Machine-learning estimates, not calculations

{"compound": "4H-SiC", "system": "Ca-on-Si substitution directly beside the Au_Si substitutional defect", "method": "ML-HSE06", "binding energy (positive if they attract) (Au_Si(-2) + Ca_Si(-2) → Au_Si–Ca_Si(-4)) [eV]": -1.19}
{"compound": "monoclinic HfO2", "system": "As_O-Ti_Hf complex", "method": "estimated HSE06", "remark": "shallow levels aren't counted", "transition level for +1/-1 relative to the VBM [eV]": 2.48}
{"compound": "wurtzite GaN", "space_group": "P63mc", "system": "nearest-neighbor pair of interstitial O and a Hf atom occupying a Ga site", "method": "surrogate HSE06", "pair binding energy at total charge +1 [eV]": 0.6}